Estimated by a model fitted to DFT

compound, symmetry, system, functional, result
zinc-blende indium(III) phosphide, -, "Cu diffusing interstitially, q=+2", ML-predicted r2SCAN, migration barrier 0.83 eV
monoclinic hafnium dioxide, -, nearest-neighbor Ni_i–Zr_Hf pair, ML-predicted HSE06, "E_bind (E_F at midgap, energy cost of separating the pair) 0.04 eV"
4H-silicon carbide, P63mc, nearest-neighbor F_i–Be_C pair, ML-predicted HSE06, "E_bind (neutral defects, energy cost of separating the pair) 4.06 eV"
wurtzite AlN, P63mc, S on N's site next to Si on N's site, ML-estimated HSE06, "E_bind ((S_N–Si_N)^••• formed from S_N^• + Si_N^••, energy cost of separating the pair) -0.5 eV"